A fitted model's guesses for real and hypothetical materials (not calculations):

ML-DFT-HSE06 run on Cs3NbSe4 in No. 62, substitutional tungsten on the niobium site (W_Nb) (remark: further charges may be stable) finished: transition level above valence band (+1/0) = 1.75 eV
ML-DFT-r2SCAN run on La6Mg23Ba in No. 225, La_Mg + Mg_La antisite pair, charge: 0 finished: energy to exchange two nearby atoms = 1.43 eV
ML-r²SCAN+U run on CaTi4S8 in No. 2, Ca_Ti + Ti_Ca antisite pair, charge: 0 finished: energy to exchange two nearby atoms = 1.68 eV
ML-DFT-r2SCAN run on a-Ba0.39Zr0.37Hf0.24O1.61 (remark: a learned potential made the glass) finished: static dielectric constant = 17.1
ML-DFT-r2SCAN run on Ca10Ge3Pb3 in No. 193 finished: formation energy = -0.68 eV per atom
ML-DFT-r2SCAN run on Ru4GeAs3 in No. 65 finished: plasma frequency = 4.42 eV
ML-r²SCAN+U, with HSE06's ε∞ run on ordered Rb2Na0.5Li0.5MnO4 in No. 2 finished: static dielectric constant = 8.7
ML-DFT-r2SCAN run on Ta3Zn2InC in Fd-3m finished: formation energy = -0.27 eV per atom
ML-r²SCAN+rVV10 run on film of Au (001) on Ca-terminated orthorhombic perovskite-structured CaZrO3 (010) (remark: this method failed a lab check) finished: work of separation = 0.93 J/m²
an ML model of a learned potential run on a-Si0.65Al0.21Sr0.14O1.755 finished: density = 2.64 g/cm³
ML-DFT-HSE06 run on NaLuSiSe4 in No. 4 finished: predicted band gap = 3.08 eV
ML-DFT-r2SCAN run on a-Ga0.29Zn0.27In0.23Sn0.21O1.47 (remark: a learned potential made the glass) finished: static dielectric constant = 14.1